Rb2NbAuI5Br4 (space group P1, triclinic) by ML-r²SCAN+rVV10 => magnetic moment 0.00 μ_B/atom
Sc6AgSb2 (space group P-62m) by ML-r2SCAN => Poisson's ratio σ 0.27